NaI(110)/InP(100)
functional: ML-r²SCAN+rVV10 with HSE06 band edges
valence offset (film less substrate): -1.37 eV

hexagonal CuAlO2(10-10)/Rh2S3(100)
functional: ML-r²SCAN+rVV10 with HSE06 band edges
valence offset (film less substrate): -0.90 eV